Surrogate-model predictions for real and hypothetical materials:

When rhombohedral Si₅TeS₁₄ [R-3m, #166] is calculated with ML-r2SCAN+rVV10, the c-axis hole effective mass is 4.7 m0.

We ran ML-r2SCAN meta-GGA on trigonal K₂Sc₂In₂O₇ [P-31m, #162] and found that its c-axis hole effective mass is 9.2 m0.

We ran ML-r2SCAN meta-GGA on hexagonal Pb₃LaRuIrO₉ [P6₃mc, #186] and found that its c-axis hole effective mass is 4.9 m0.

We ran ML-r2SCAN+rVV10 on monoclinic ZnN₄H₈Cl₂ [C2/m, #12] and found that its c-axis hole effective mass is 1.50 m0.